| Crystal | Symmetry | Method | Result |
|---|---|---|---|
| Y2IrPdP2O2 | P-4m2 | ML-DFT (r2SCAN) | cohesive energy Ec including the spin-orbit interaction 5.98 eV per atom |
| Nb2Cu2Zn | Cmmm | ML-DFT (r2SCAN) | minimum Drude plasma frequency over polarization directions 4.00 eV |